Machine-learning estimates, not calculations

Pd20Te7(01-12) [R-3] on Sr3Ti2O7(001) [I4/mmm]; ML-r2SCAN+rVV10 (remark: this method failed a lab check: work of separation); work of separation per unit area 0.9 J/m2
V3Sn(100) [Pm-3n] on LuMg(100) [Pm-3m]; ML-r2SCAN+rVV10; work of separation per unit area 3.1 J/m2
Ti5Se4(110) [I4/m] on CsICl2(12-32) [R-3m]; ML-r2SCAN+rVV10 (remark: this method failed a lab check: work of separation); work of separation per unit area 1.3 J/m2
AuSn4(010) [Ccce] on BaAg2(011) [Imma]; ML-r2SCAN+rVV10; work of separation per unit area 1.1 J/m2
LiPb(10-11) [R-3m] on Ru(10-10) [P63/mmc]; ML-r2SCAN+rVV10; work of separation per unit area 2.6 J/m2
Nb2AlC(0001) [P63/mmc] on Y4C5(100) [Pbam]; ML-r2SCAN+rVV10; work of separation per unit area 2.3 J/m2
PtS(101) [P42/mmc] on BaMg2Bi2(0001) [P-3m1]; ML-r2SCAN+rVV10; work of separation per unit area 1.3 J/m2
Fe(110) in contact with B-terminated Mo2B(001); ML-r2SCAN+rVV10 (remark: this method has passed no lab check, and failed one on pairs that react); interface separation energy 4.7 J/m2
Zn(0001) on B-ended MgB2(0001) (aluminium diboride structure); ML-r2SCAN+rVV10 (remark: this method has passed no lab check, and failed one on pairs that react); interface separation energy 2.8 J/m2
PdHg(110) [P4/mmm] on YCu5(11-21) [P6/mmm]; ML-r2SCAN+rVV10; work of separation per unit area 2.6 J/m2
Nb5Si3(100) [I4/mcm] on Ba4As2O(001) [I4/mmm]; ML-r2SCAN+rVV10 (remark: this method failed a lab check: work of separation); work of separation per unit area 1.7 J/m2
YGa2(10-11) [P6/mmm] on PtTe2(0001) [P-3m1]; ML-r2SCAN+rVV10; work of separation per unit area 0.9 J/m2